Machine-learning estimates, not calculations

Sr2TiO4(001)/RuAl(110) interface / estimated r2SCAN+rVV10 (remark: this method failed a lab check: a work of adhesion's change between two substrates) / interfacial work of separation: 1 J m-2
hexagonal FeSn(0001) on bcc W(111) / estimated r2SCAN+rVV10 / interfacial work of separation: 5 J m-2
rhombohedral Ga3PO7(11-20) on cubic BP(100) / estimated r2SCAN+rVV10 / interfacial work of separation: 3.3 J m-2
rock-salt InTe(100) on tetragonal Ba2OTe(001) / estimated r2SCAN+rVV10 (remark: this method failed a lab check: work of separation) / interfacial work of separation: 0.4 J m-2
Y2Si2O7(111)/Sc(0001) interface / estimated r2SCAN+rVV10 (remark: this method failed a lab check: a work of adhesion's change between two substrates) / interfacial work of separation: 1.7 J m-2
cubic LiZn(110) on hexagonal TaSi2(0001) / estimated r2SCAN+rVV10 / interfacial work of separation: 2.7 J m-2
delafossite PtCoO2(0001) on cubic TiW(111) [bcc (111)] / estimated r2SCAN+rVV10 / interfacial work of separation: 6.8 J m-2
cubic PbS(100) on hexagonal WS2(0001) / estimated r2SCAN+rVV10 / interfacial work of separation: 0.4 J m-2